Estimated by a model fitted to DFT

hexagonal Tc(10$\bar{1}$1) grown on monoclinic YNbO$_4$(010) by ML-estimated r2SCAN+rVV10 (remark: this method failed a lab check: work of separation) → separation work 1.4 J/m2